Crystal	Space group	System	Theory	Result
Y3BiS6	P21/m, monoclinic	-	ML-r2SCAN+rVV10	mean lattice thermal conductivity with one isotope of each element at 300 K by the Boltzmann equation in r2SCAN 1.46 W/(m K)
PbYO2F	Cmcm	at 300 K	ML-DFT-r2SCAN	isotopically pure lattice thermal conductivity 3.6 W/(m K)
LiSi2As3	Cc, monoclinic	-	ML-DFT-r2SCAN	mean lattice thermal conductivity with one isotope of each element at 300 K by the Boltzmann equation in r2SCAN 13.9 W/(m K)
NaZn2In2AgTe6	P1, triclinic	temperature: 300	ML-DFT-r2SCAN	mean lattice thermal conductivity with one isotope of each element at 300 K by the Boltzmann equation in r2SCAN 1.44 W/(m K)
VOH3	P21/c, monoclinic	T = 300 K	ML-r2SCAN+rVV10	isotopically pure lattice thermal conductivity 10.7 W/(m K)
Ba3GaS4Br	Pnma, orthorhombic	T = 300 K	ML-r2SCAN+rVV10	isotopically pure lattice thermal conductivity 0.75 W/(m K)
Ag(SiF4)F	P4/n, tetragonal	T = 300 K	ML-DFT-r2SCAN	isotopically pure lattice thermal conductivity 1.42 W/(m K)
BaAgBiSe3	Cmcm	-	ML-DFT-r2SCAN	mean lattice thermal conductivity with one isotope of each element at 300 K by the Boltzmann equation in r2SCAN 0.77 W/(m K)
Rb3YTa2O8	P-3m1, trigonal	temperature: 300	ML-DFT-r2SCAN	mean lattice thermal conductivity with one isotope of each element at 300 K by the Boltzmann equation in r2SCAN 1.02 W/(m K)
SrY2O4	Pnma	at 300 K	ML-DFT-r2SCAN	isotopically pure lattice thermal conductivity 4.3 W/(m K)
Na2LiYIn2S6	C2/m, monoclinic	-	ML-r2SCAN+rVV10	mean lattice thermal conductivity with one isotope of each element at 300 K by the Boltzmann equation in r2SCAN 1.91 W/(m K)
Be2GeMnN4	Ama2, orthorhombic	T = 300 K	ML-DFT-r2SCAN	isotopically pure lattice thermal conductivity 47 W/(m K)
Y7InV8O32	I-4, tetragonal	T = 300 K	ML-DFT-r2SCAN	isotopically pure lattice thermal conductivity 3.4 W/(m K)
CaCl2	C2221	at 300 K	ML-DFT-r2SCAN	isotopically pure lattice thermal conductivity 1.28 W/(m K)
Ba2ZnSbP	Amm2, orthorhombic	T = 300 K	ML-r2SCAN+rVV10	isotopically pure lattice thermal conductivity 1.82 W/(m K)
Sr2Mn3O3Se2	Pbam, orthorhombic	T = 300 K	ML-DFT-r2SCAN	isotopically pure lattice thermal conductivity 1.81 W/(m K)